# Machine-learning estimates for known or invented materials

At the ML-r²SCAN level, Zr2Nb12Ir2Au in Pm shows a bulk modulus of 192 GPa.

At the ML-r²SCAN level, LaMnC2 in I41/amd shows a bulk modulus of 118 GPa.

At the ML-r²SCAN level, ScPdAu2 in Cmcm shows a bulk modulus of 145 GPa.

According to ML-r²SCAN, Nd6Bi6SeSO24 in R-3 has a bulk modulus of 103 GPa.